Predictions of a model fitted to DFT for real and hypothetical materials (not calculations).

Calculations on Bi2Au3Pd4 [Im-3, cubic] with ML-r2SCAN yield a bulk modulus B of 128 GPa.

With ML-r2SCAN with HSE06 band edges, we obtain for Na_Sb in TaNa2SbO6 [R3, rhombohedral] (at the chemical potential limit most favorable to the defect) (remark: further charges may be stable) a defect formation enthalpy with the Fermi energy at midgap of 4.6 eV.

Calculations on CrLaTeO6(001) [C2/c, monoclinic] (from the bulk band edges) with ML-r2SCAN+U yield a valence band maximum below the vacuum level of 3.8 eV.

Calculations on VTiMg2N4 [R-3m, rhombohedral] with ML-r2SCAN yield an estimated energy band gap of 0.0 eV.